# Properties predicted by machine learning

ML-RPBE run on orthorhombic Zr2Ga (space group Pnma), (210) surface plane finished: RPBE-calculated hydrogen adsorption energy ΔE_H* = -1.09 eV
ML-r2SCAN+U run on alpha-cadmium chromate (remark: without LO-TO splitting) finished: ω_max(Γ) = 989 cm^-1
ML-r2SCAN run on cubic IrTlMg (space group F-43m) finished: compression modulus = 103 GPa
ML-HSE06 run on monoclinic In(OH)2Br (space group P2_1/m) finished: predicted band gap = 3.52 eV
ML-r2SCAN run on monoclinic Rb2Sr6UAl2O14 (space group P2_1/m) finished: effective mass of electrons = 20.0 m_e
ML-r2SCAN run on monoclinic Rb3H3C2SO (space group P2_1), (102) surface plane finished: ionization potential = 3.73 eV
an ML model of a dielectric-dependent hybrid+SOC run on junction between β-Al0.5In0.25Ga1.25O3 and β-Al0.5Ga1.5O3 on a (010) β-Al0.5Ga1.5O3 substrate (remark: this method failed a lab check) finished: E_c(β-Al0.5Ga1.5O3) - E_c(β-Al0.5In0.25Ga1.25O3) = 0.29 eV
ML-r2SCAN run on amorphous iron-hafnium-boron (49 at.% Fe, 9 at.% Hf and 42 at.% B) (remark: a learned potential made the glass) finished: mass density = 8.12 g/cm³